{"formula": "Ho₂WO₆", "sg": "P2₁2₁2₁", "case": "chlorine replacing oxygen", "xc": "ML-HSE06", "remark": "further charges may be stable; 4f levels left out", "ε(0/−) − Ev [eV]": 4.62}
{"formula": "Ba₂TaVO₆(001)", "sg": "I4/mmm", "xc": "ML-r²SCAN+U+rVV10", "surface energy σ [J m⁻²]": 1.42}
{"formula": "a-In₁₉Ge₄₄Se₁₉S₁₈", "xc": "ML-r²SCAN with HSE06's shift", "remark": "a learned potential made the glass; this method failed a lab check", "estimated band gap energy by the Tauc method [eV]": 0.48}
{"formula": "KNa₂AlH₆", "sg": "Pnnm", "xc": "ML-r2SCAN", "electron effective mass m* [m_e]": 0.50}